Machine-learning estimates, not calculations

4H-SiC (P63mc), 1NN complex of an interstitial Cl atom with the B_C substitutional defect
functional: ML-HSE06
association energy for B_C(0) + Cl_i(+1) → B_C–Cl_i(+1): 1.51 eV

polar orthorhombic HfO2, B on the Hf site paired with a Fe interstitial
functional: ML-estimated HSE06
defect-pair binding energy for B_Hf(-2) + Fe_i(0) → B_Hf–Fe_i(-2): 1.41 eV